Estimates for ideal, clean interfaces

Within ML-predicted r²SCAN+rVV10, hcp Lu(10-11) on an α-ThSiO4(100) substrate (remark: this method failed a lab check: work of separation) is found to have a work of separation W_sep of 1.9 J/m2.

Within ML-predicted r²SCAN+rVV10, Pt3Sn(111) on MoO3(100) (molybdite structure) (remark: this method failed a lab check: a work of adhesion's change between two substrates) is found to have a work of separation W_sep of 0.7 J/m2.

cubic TmAu(100) on an orthorhombic W2C(101) substrate was studied in ML-predicted r²SCAN+rVV10, where its work of separation W_sep equals 3.8 J/m2.

Pm-3m TmMg(100) on Amm2 KNbO3(100) was studied in ML-predicted r²SCAN+rVV10 (remark: this method failed a lab check: work of separation), where its work of separation W_sep equals 1.5 J/m2.

Within ML-predicted r²SCAN+rVV10, B2 TiRe(110) on a hexagonal ZrB2(10-11) substrate is found to have a work of separation W_sep of 5 J/m2.

Ag(001) deposited on molybdite-type MoO3(100) was studied in ML-predicted r²SCAN+rVV10 (remark: this method failed a lab check: a work of adhesion's change between two substrates), where its work of separation W_sep equals 0.9 J/m2.

Within ML-predicted r²SCAN+rVV10, Cmcm ScSi(010) on Pnma Ni2Ge(100) is found to have a work of separation W_sep of 3.6 J/m2.

cubic NiAl(111) on a rhombohedral NaInS2(10-11) substrate was studied in ML-predicted r²SCAN+rVV10 (remark: this method failed a lab check: work of separation), where its work of separation W_sep equals 1.3 J/m2.

Within ML-predicted r²SCAN+rVV10, hexagonal Al5C3N(0001) on a rhombohedral Sb2Te3(0001) substrate is found to have a work of separation W_sep of 0.4 J/m2.

Within ML-predicted r²SCAN+rVV10, hexagonal Tm(0001) on a tetragonal CuAl2(110) substrate is found to have a work of separation W_sep of 3 J/m2.

Within ML-predicted r²SCAN+rVV10, R-3m BaNiF6(11-20) on F-43m BeSe(110) is found to have a work of separation W_sep of 0.7 J/m2.

Within ML-predicted r²SCAN+rVV10, SiO2(110) (I-42d) on a rhombohedral GaF3(01-12) substrate is found to have a work of separation W_sep of 2.7 J/m2.